Estimates from a network trained on simulations for real and hypothetical materials

Formula & Functional & Remark & Φ$_{Bn}$ [eV] \\
\hline
Ca$_{2}$ZnN$_{2}$(110) [I4/mmm] with a Mo$_{2}$C(010) [Pbcn] overlayer, coincidence cell 2 & ML-r2SCAN+rVV10 with HSE06 band edges & this method failed a lab check & 0.18 \\
HgCdTe$_{2}$(100) [P-4m2] [zincblende (110)] with a Co(111) [Fm-3m] overlayer & ML-r2SCAN+rVV10 with HSE06 band edges & this method failed a lab check & -0.51 \\
Pm-3m YB6(111) on Fd-3m C(111), fit 3 & ML-r2SCAN+rVV10 with HSE06 band edges & this method failed a lab check & 4.40 \\
SrSb$_{2}$O$_{6}$(11-20) [P-31m] with an Ir$_{2}$Si(010) [Pnma] overlayer & ML-r2SCAN+rVV10 with HSE06 band edges & this method failed a lab check & 1.10 \\
RbBr(100) [Fm-3m] with an Al(100) [Fm-3m] overlayer & ML-r2SCAN+rVV10 with HSE06 band edges & this method failed a lab check & 2.61 \\
RuAl$_{2}$(001) [Fddd] with an ErSb(100) [Fm-3m] overlayer & ML-r2SCAN+rVV10 with HSE06 band edges & this method failed a lab check; 4f levels left out & 0.77 \\
ZnSb(010) [Pbca] with a TiSi$_{2}$(010) [Fddd] overlayer & ML-r2SCAN+rVV10 with HSE06 band edges & this method failed a lab check & 0.55 \\
TlErS$_{2}$(0001) [R-3m] with a HoHg(110) [Pm-3m] overlayer & ML-r2SCAN+rVV10 with HSE06 band edges & this method failed a lab check; 4f levels left out & 0.64 \\
ZnTe(110) [F-43m] with a HfN(100) [Fm-3m] overlayer & ML-r2SCAN+rVV10 with HSE06 band edges & this method failed a lab check & 1.02 \\
Fm-3m Co2FeGa(111) on P63/mmc WS2(0001) & ML-r2SCAN+rVV10 with HSE06 band edges & this method failed a lab check & 0.58 \\
CaCO$_{3}$(21-34) [R-3c] with a CuTe(001) [Pmmn] overlayer & ML-r2SCAN+rVV10 with HSE06 band edges & this method failed a lab check & 4.51 \\
Ga$_{2}$Te$_{5}$(100) [I4/m] with a PrPt$_{2}$(100) [Fd-3m] overlayer & ML-r2SCAN+rVV10 with HSE06 band edges & this method failed a lab check; 4f levels left out & 0.79 \\
Fm-3m Pb(111) on R-3 Ba2BiSbO6(10-14) & ML-r2SCAN+rVV10 with HSE06 band edges & this method failed a lab check & 0.78 \\
SrY$_{2}$O$_{4}$(100) [Pnma] with an Y$_{4}$C$_{5}$(100) [Pbam] overlayer & ML-r2SCAN+rVV10 with HSE06 band edges & this method failed a lab check & 1.44 \\
Cu$_{2}$SiS$_{3}$(010) [Cc] with a Ni$_{2}$Ge(001) [Pnma] overlayer & ML-r2SCAN+rVV10 with HSE06 band edges & this method failed a lab check & 1.54 \\
ZnGeAs$_{2}$(100) [I-42d] with a Co$_{2}$Si(100) [Pnma] overlayer, coincidence cell 2 & ML-r2SCAN+rVV10 with HSE06 band edges & this method failed a lab check & 0.72 \\